Estimated by a model fitted to DFT

## 4H-silicon carbide, As_i migration, neutral charge state
ML-estimated r2SCAN results
migration barrier: 1.67 eV